Q: What does ML-r²SCAN give for the (112̄0) surface of CaWN₂ (R3m)?
A: The IP is 2.89 eV.

Task: estimate the ML-r²SCAN+U result for the (1 1 0) surface of FeTe₂O₅ (Pna2₁).
Answer: IP 4.76 eV

Task: estimate the ML-r²SCAN+U result for the (101) surface of Li3TaO3 (P42/mnm).
Answer: IP 2.89 eV

Q: What does ML-r²SCAN+rVV10 give for the (1 1 0) surface of Rb₃MgSc₃I₁₀Br (Pc)?
A: The IP is 3.57 eV.